Estimated by a model fitted to DFT

Titanium on the boron site beside molybdenum in place of one boron atom in zinc-blende BAs was studied in ML-predicted HSE06 (remark: shallow levels aren't counted), where its distance of the +1/0 level below the conduction band equals 0.82 eV.

The Ge_Zr-Li_Zr complex in m-ZrO2 was studied in estimated HSE06, where its pair binding energy for a Fermi level at the conduction band's bottom equals -0.63 eV.

Within ML-predicted HSE06, N on O's site next to interstitial Co in corundum (Al2O3) (remark: shallow levels aren't counted) is found to have a +4/+3 transition level relative to the CBM (downward) of 7.82 eV.

Within estimated HSE06, the Re_Si-K_i complex in alpha-quartz SiO2 in P3221 is found to have a binding energy for all-neutral constituents of 2.99 eV.

Within ML-HSE06, the first-neighbour pair formed by a single Ca atom replacing Si and one S atom in place of a host Si atom in zinc-blende SiGe (an ordered alloy) (remark: shallow levels aren't counted) is found to have an energy of the +1/0 transition above the valence band top of 0.15 eV.

The 1NN complex of an interstitial H atom with interstitial F in wurtzite ZnO was studied in ML-estimated HSE06, where its binding energy for all-neutral constituents equals 3.02 eV.

The Mo_W substitutional defect as a nearest neighbour of interstitial Co in tungstenite (WS2) in P63/mmc was studied in ML-predicted HSE06, where its binding energy (Fermi level at the conduction band's bottom) equals -0.05 eV.

Within surrogate HSE06, the Al_In-Ca_In pair in bixbyite In2O3 (remark: shallow levels aren't counted) is found to have a thermodynamic 0/-1 level above the valence band of 0.99 eV.

Within surrogate HSE06, a single W atom replacing Ga paired with N at an interstitial site at nearest-neighbour distance in wurtzite GaN in P63mc is found to have a binding energy (attraction positive) for W_Ga(+1) + N_i(-1) → W_Ga–N_i(0) of 2.15 eV.

The Cr_i defect as a nearest neighbour of one Cu atom in an interstitial position in diamond cubic Si in Fd-3m was studied in estimated HSE06 (remark: shallow levels aren't counted), where its E_C − ε(+2/+1) equals 0.79 eV.

Within estimated r2SCAN, diffusing Ga interstitials carrying total charge -1 in La2O3 in P-3m1 (hexagonal) is found to have a migration enthalpy of 0.69 eV.

Interstitial As atoms in charge state -1 in WSe2 in P63/mmc (bulk 2H) was studied in ML-predicted HSE06, where its diffusion barrier equals 1.07 eV.

Within surrogate r2SCAN, substitutional K on the Ga sublattice diffusing with a Ga vacancy in charge state -5 in Ga2O3 in C2/m (β-phase) is found to have a migration energy of 2.22 eV.

A complex of silver in place of one carbon atom and tin in place of one carbon atom in 4H-SiC was studied in ML-estimated HSE06 (remark: shallow levels aren't counted), where its E(-2/-3) − E_VBM equals 2.9 eV.

Within ML-estimated HSE06, a complex of I substituting for As and In in place of one Ga atom in zinc-blende GaAs in F-43m is found to have a binding energy of the 0 complex of 0.17 eV.

The 1NN complex of La at a site normally held by Si with Zn on the Si sublattice in β-Si3N4 was studied in ML-predicted HSE06 (remark: shallow levels aren't counted), where its location of ε(-1/-2) above the valence band edge equals 1.75 eV.